Rough figures, taken from calculations and perturbed at random

approximate HSE06 run on corundum (Al2O3), C on Al's site next to La on Al's site finished: +2/+1 level, VBM-referenced = 1.54 eV
approximate HSE06 run on 3C-SiC, B on C's site next to a vacancy of Si (remark: B_C–v_Si(+1) can rearrange into a lower defect; B_C–v_Si(0) can rearrange into a lower defect) finished: transition level for +1/0 relative to the VBM = 0.19 eV